These calculated values have been blurred a little, so none is exact

Crystal  System  Functional  Remark  Result
monoclinic HfO2  nearest-neighbour pair of an extra N atom between lattice sites and a single H interstitial  approximate HSE06  H_i–N_i(-2) can rearrange into a lower defect; the host may rearrange around H_i–N_i(-2); the host may rearrange around H_i–N_i(-4); H_i–N_i(-4) may not be converged; H_i–N_i can rearrange into a lower defect  transition level above valence band (-2/-4) 5.15 eV
α-quartz SiO2  Zr replacing a Si atom paired with an extra, interstitial Cu atom  approximate HSE06  -  transition level above valence band (+2/+1) 1.74 eV